At the ML-r²SCAN+rVV10 with HSE06 band edges level, Zn2SnO4(010) (Imma) [spinel (110)] covered by FeSi(110) (P213) shows a ΔEv (FeSi relative to Zn2SnO4) of 2.0 eV.
According to ML-hybrid DFT (HSE06), V3In3Si5O22 (space group P321) has a predicted bandgap energy of 4.3 eV.